This document contains no calculations or measurements, only machine-learned estimates of what each named method would give. Some random noise has been added.

If ML-estimated r2SCAN is used for the Ga(010)-on-Nb2O5(111) (B-type pentoxide structure) interface carrying 11.9 atoms of F per square nanometre (remark: not checked against measurements), the resulting relaxed film-substrate work of separation is 1.0 J/m².
If ML-estimated r2SCAN is used for Au at an interstitial site at the plane of contact between NbS and Si(001) (remark: an idealized interface), the resulting best-site segregation energy is -2.15 eV.
The ML-estimated HSE06 pair binding energy for the first-neighbour pair formed by the Ag interstitial and one Co atom in place of a host Si atom in Si (Fd-3m) (remark: all defects neutral) is about 1.9 eV.
For the relaxed work of adhesion for Ta2B(101) (CuAl2 structure) coated with Ag(001), with N at 0.88 monolayer coverage at the boundary (remark: not checked against measurements), the ML-estimated r2SCAN value is 0.9 J/m2.
System: the Rh(111)/TiO2(101) (rutile structure) interface with Mg at 0.20 monolayer coverage (remark: not checked against measurements); functional: ML-estimated r2SCAN; relaxed separation work: 1.12 J/m².
Density functional theory with ML-estimated HSE06 puts the neutral binding energy (referenced to the two isolated neutral defects, positive if pairing is favoured) for the first-neighbour pair formed by C at an interstitial site and the Na_Sr substitutional defect in SrTiO3 at 2.4 eV.
[ML-estimated HSE06] The binding energy for a pair of adjacent defects in monolayer MoSe2 comprising the Bi_Mo substitutional defect and Ca substituting for Mo (remark: all defects neutral) is 1.1 eV.
[ML-estimated r2SCAN] The segregation energy for a single Nb interstitial at the plane of contact between YCu5 (relaxed from COD 2106139) and Si(110) (remark: an idealized interface) is -1.99 eV.
The binding energy (energy released when two neutral defects form a neutral pair) for one Re atom in place of a host Ge atom next to a single Ta interstitial in SiGe, according to ML-estimated HSE06, is about 2.4 eV.
